β-In0.25Ga1.75O3/β-Al0.75Ga1.25O3 on β-Al1.5In0.5O3(−201) by an ML model of a dielectric-dependent hybrid+SOC (remark: this method failed a lab check) -> conduction-band edge of the second layer above that of the first layer 0.6 eV